crystal; symmetry; functional; energy separation ΔE to the next valence band [eV]
InNaSeS; Cc; ML-r²SCAN+rVV10; 0.323
MgAlH5; Cmcm; ML-r2SCAN; 0.199